La0.5Y0.5ScO3/K0.5Ag0.5TaO3 on BiAl0.25Sc0.75O3(001)
functional: an ML model of a dielectric-dependent hybrid with spin–orbit coupling
remark: this method failed a lab check
conduction band lineup (K0.5Ag0.5TaO3 measured from La0.5Y0.5ScO3): -2.5 eV

single-layer HfS2/Os(10-10)
functional: ML-r²SCAN+rVV10 with HSE06 band edges
remark: this method failed a lab check
n-type barrier height: 0.6 eV

NaYCaTeS2 in Cmcm, orthorhombic, Pr_Ca
functional: ML-r²SCAN+rVV10 with HSE06 band edges
remark: further charges may be stable; 4f levels left out
(+1/0) defect level above the top of the valence band: 1.8 eV

Ti4Ca9Ba3Si8O36 in I4mm, tetragonal
functional: ML-r²SCAN
electron effective mass: 3 m_e

Ca2As11Rh3 in P2/m, monoclinic
functional: ML-GGA-PBEsol
resistivity ρ at 300 K: 98 micro-ohm cm

LaZn on InGaAs2(001)
functional: ML-r²SCAN with HSE06 band edges
remark: this method failed a lab check
n-type barrier height: -0.4 eV

Ni8CrMnSb4 in Fmmm, orthorhombic
functional: ML-r²SCAN
predicted band gap E_g: 0.0 eV

RhHf6S5 in C2/m, monoclinic
functional: ML-r²SCAN
resistivity ρ at 300 K: 102 micro-ohm cm

Zn4Sr in I4/mmm, tetragonal
functional: ML-r²SCAN
predicted band gap E_g: 0.0 eV

single-layer ZrS2/NbSe2
functional: ML-r²SCAN+rVV10 with HSE06 band edges
remark: this method failed a lab check
n-type barrier height: 0.7 eV

Cu(001) on top of rock salt-type LiCl(001)
functional: ML-r²SCAN+rVV10 with HSE06 band edges
n-type barrier height: 3.7 eV

amorphous Ba2Lu2O5/GaN interface
functional: ML-r²SCAN with hybrid band edges
remark: a learned potential made the glass; this method failed a lab check
ΔE_c (Ba2Lu2O5 relative to GaN): 1.3 eV